These calculated values have been blurred a little, so none is exact.

The entry for the complex formed by substitutional Li on the Mg site and substitutional Li on the Mg site in magnesium monoxide records the approximate PBE0 acceptor level (0/-) above E_v as 1.17 eV.
Next is S on Ge's site next to Sn on Ge's site in diamond-cubic Ge (Fd-3m), where approximate HSE06 puts the double donor level (2+/+) above E_v at about 0.2 eV.
For a system consisting of C on O's site next to La on Zr's site in monoclinic ZrO2 (P21/c), the approximate r²SCAN transition level (-/3-) above E_v is about 3.0 eV.
With exchange and correlation described by approximate r²SCAN, the acceptor level (0/-) above E_v for a N-site vacancy in gallium mononitride (remark: at or just beyond a band edge in HSE06) is about 2.85 eV.
Entry for the complex formed by an interstitial H atom and substitutional Ga on the Al site in corundum (aluminum(III) oxide) (remark: some electrons of Ga_Al–H_i(-2) may be the host's own): approximate r²SCAN double acceptor level (-/2-) above E_v = about 6.94 eV.
If you need the double acceptor level (-/2-) above E_v for the complex formed by a Si-site vacancy and substitutional Ga on the Si site in 4H-carborundum (remark: Ga_Si–v_Si(-1) can rearrange into a lower defect; Ga_Si–v_Si can rearrange into a lower defect), approximate r²SCAN gives 1.90 eV.
In the approximate PBE0 description of an oxygen–lanthanum divacancy in A-type lanthanum sesquioxide, the double acceptor level (-/2-) above E_v is about 4.87 eV.
For the transition level (0/4-) above E_v for the complex formed by substitutional C on the B site and substitutional C on the B site in zinc blende boron nitride (remark: some electrons of C_B–C_B(-4) may be the host's own; C_B–C_B(-4) may not be converged), the approximate r²SCAN value is 5.22 eV.
Question: For the complex formed by an interstitial H atom and an O-site vacancy in sinoite (disilicon dinitride oxide) (remark: the atom fills the vacancy), what is the transition level (+/-) above E_v in approximate PBE0? Answer: 4.46 eV.
Within approximate HSE06, the transition level (-/3-) above E_v for the complex formed by an interstitial O atom and substitutional Al on the Si site in β-trisilicon tetranitride (P6_3/m) (remark: the host may rearrange around Al_Si–O_i(-3)) comes to about 2.66 eV.
